crystal	symmetry	theory	real part ε_1 of the complex permittivity for 633 nm light
YbNi₂Si₂	P4/mmm	ML-r2SCAN	-5.9
Sb₁₂PdRu₁₀Rh	Immm	ML-r2SCAN	7.4